Surrogate-model predictions

Compound, Symmetry, Case, Method, Remark, Result
germanium, -, O on the Ge sublattice next to the Mn_i defect, ML-predicted HSE06, shallow levels aren't counted, thermodynamic charge transition level (+1/0) from the valence band 0.44 eV
cubic Sc2O3, Ia-3, C on the O site next to substitutional P on the Sc sublattice, estimated HSE06, shallow levels aren't counted, transition level for +8/+6 relative to the VBM 1.39 eV
α-Al2O3, -, As atom occupying an Al site next to N in place of one O atom, ML-HSE06, shallow levels aren't counted, +5/+3 thermodynamic level (from VBM) 0.35 eV
CaF2, Fm-3m, Si at a site normally held by Ca immediately neighbouring one C atom in place of a host Ca atom, ML-predicted HSE06, shallow levels aren't counted, -2/-3 charge-state transition energy above the VBM 8.19 eV
monoclinic HfO2, P21/c, nearest-neighbour pair of a single C atom replacing Hf and the Cu_i defect, ML-predicted HSE06, shallow levels aren't counted, transition level above valence band (-1/-3) 4.61 eV
2H-AlN, -, nearest-neighbour pair of a vacancy left by a missing N atom and the Li interstitial, ML-predicted HSE06, shallow levels aren't counted, +1/0 level relative to the VBM 3.55 eV
cubic InP, F-43m, Ga_P-C_i pair, ML-predicted HSE06, shallow levels aren't counted, transition level above valence band (0/-1) 1.26 eV
litharge-type SnO, -, complex of Mo in place of one Sn atom and Re at a Sn site, ML-predicted HSE06, shallow levels aren't counted, transition level above valence band (+3/+2) 0.21 eV
wurtzite GaN, -, interstitial Cr beside a Lu_Ga substitution, ML-HSE06, shallow levels aren't counted, ε(+3/+2) referenced to the valence band edge 0.57 eV
monoclinic ZrO2, P21/c, In on Zr's site next to interstitial C, estimated HSE06, shallow levels aren't counted, transition level above valence band (-2/-3) 3.86 eV
wurtzite ZnO, -, nearest-neighbor pair of P on the O site and As substituting for O, ML-HSE06, shallow levels aren't counted, transition level above valence band (+2/+1) 0.9 eV
HfZrO4, Pc, "single Zn atom replacing Hf with the Be_Hf substitutional defect as its nearest neighbour, an ordered alloy", ML-HSE06, shallow levels aren't counted, thermodynamic charge transition level (0/-1) from the valence band 1.32 eV
4H-SiC, -, nearest-neighbor pair of a vacancy on the Si site and Sc substituting for C, ML-predicted HSE06, shallow levels aren't counted, "-2/-3 level, VBM-referenced 2.89 eV"
zinc-blende AlAs, -, substitutional Be on the Al site paired with W at a site normally held by Al at nearest-neighbour distance, surrogate HSE06, shallow levels aren't counted, ε(+1/0) above the valence band maximum 0.9 eV
tetragonal SrTiO3, -, Ag on Ti's site next to La on Sr's site, estimated HSE06, shallow levels aren't counted, transition level above valence band (+1/0) 0.64 eV
bulk hexagonal BN, -, complex of one Mo atom in place of a host B atom and the V_N defect at nearest-neighbour separation, ML-estimated HSE06, shallow levels aren't counted, transition level above valence band (+1/0) 2.44 eV
bixbyite In2O3, -, single Mo atom replacing In and an extra In atom between lattice sites on neighbouring sites, surrogate HSE06, shallow levels aren't counted, (+5/+4) level measured from the valence band maximum 1.24 eV
zinc-blende ZnS, F-43m, first-neighbour pair formed by a single C atom replacing Zn and interstitial F, estimated HSE06, shallow levels aren't counted, transition level for +1/-1 relative to the VBM 2.11 eV
2H-WSe2, P63/mmc, nearest-neighbor pair of a vacancy on the W site and substitutional Be on the W sublattice, surrogate HSE06, shallow levels aren't counted, ε(-2/-3) − E_V 1.2 eV
silicon, -, Mn_i defect immediately neighbouring Se at a site normally held by Si, ML-estimated HSE06, shallow levels aren't counted, position of the +2/+1 level above the VBM 0.18 eV
β-Ga2O3, -, Co at an interstitial site paired with Hf at a site normally held by Ga at nearest-neighbour distance, ML-predicted HSE06, shallow levels aren't counted, transition level above valence band (+3/+2) 2.09 eV
α-quartz SiO2, -, Li-on-Si substitution and Sr at a site normally held by Si on neighbouring sites, ML-estimated HSE06, shallow levels aren't counted, -2/-3 charge-state transition energy above the VBM 4.83 eV
zinc-blende GaP, -, F on P's site next to Mg on Ga's site, ML-predicted HSE06, shallow levels aren't counted, transition level above valence band (0/-1) 1.47 eV
diamond, -, "Si at a C site next to an extra, interstitial Mn atom", ML-HSE06, shallow levels aren't counted, ε(+1/0) above the valence band maximum 3.91 eV
zircon-type HfSiO4, -, V_Hf vacancy beside gallium replacing a silicon atom, ML-HSE06, shallow levels aren't counted, ε(+1/0) − E_V 0.93 eV
zinc-blende SiGe, F-43m, "O at a site normally held by Ge and P at a site normally held by Ge on neighbouring sites, an ordered alloy", ML-HSE06, shallow levels aren't counted, +2/+1 ionization level above the VBM 0 eV
2H-WS2, P63/mmc, Li on W's site next to a vacancy of S, estimated HSE06, shallow levels aren't counted, -1/-2 ionization level above the VBM 0.98 eV